Estimates for ideal, clean interfaces

fcc Ag(100) covered by hexagonal LaCu2(0001) by ML-predicted r2SCAN+rVV10 → ideal work of separation 2.17 J/m^2